Machine-learning estimates, not calculations

Compound & Method & Remark & Work of separation [J/m²] \\
\hline
bcc K(111) deposited on fcc Pd(100) & ML-estimated r2SCAN+rVV10 & - & 1.5 \\
fcc Cu(100) deposited on cubic Mg$_3$NF$_3$(100) & ML-estimated r2SCAN+rVV10 & this method failed a lab check: work of separation & 1.2 \\
tetragonal CoSn$_2$(101) deposited on 4H SiC(11$\bar{2}$0) & ML-estimated r2SCAN+rVV10 & this method failed a lab check: work of separation & 2 \\
bcc Li(110) deposited on tetragonal Nb$_3$Si$_2$(110) & ML-estimated r2SCAN+rVV10 & - & 2.3 \\